ML-r2SCAN+U predicts that Si2Po14Pt2O39 (P4mm) has a CBM effective mass of 1.41 m0.